Properties predicted by machine learning for real and hypothetical materials (not first-principles results)

Calculations on hexagonal Ba3WC3 (barium tungsten carbide) (P63, No. 173) with ML-r²SCAN yield a cohesive energy Ec of 5.32 eV/atom.

Calculations on tetragonal intermetallic MgPd3Ga2 (P4/mmm, No. 123) with ML-r²SCAN yield a cohesive energy Ec of 3.95 eV/atom.